Machine-learning estimates, not calculations

Task: estimate the ML-estimated HSE06 result for a nearest-neighbor W<sub>Hf</sub>–C<sub>Hf</sub> pair in HfO<sub>2</sub> (Pca2<sub>1</sub>, no. 29).
Answer: E<sub>bind</sub> for C<sub>Hf</sub><sup>••</sup> + W<sub>Hf</sub><sup>••</sup> → (C<sub>Hf</sub>–W<sub>Hf</sub>)<sup>••••</sup> (energy released on pairing) 0.32 eV